Nb3Be3Ga2 [Cmcm], (001) surface by ML-r2SCAN -> specific surface energy 2.5 J/m^2
ordered ZnGa<sub>2</sub>Se<sub>2.5</sub>S<sub>1.5</sub> (010) surface [No. 8], from the bulk band edges by ML-HSE06 -> ionisation energy 6.3 eV
a-Ge<sub>19</sub>Te<sub>49</sub>Se<sub>32</sub> by ML-r2SCAN+D3 (remark: a learned potential made the glass) -> ΔE<sub>f</sub> 0.0 eV per atom
stannite Cu<sub>2</sub>CdGeTe<sub>4</sub>(001) with a D0a TaNi<sub>3</sub>(100) overlayer by ML-r2SCAN+rVV10 with HSE06 band edges (remark: this method failed a lab check) -> Schottky barrier height for electrons 0.3 eV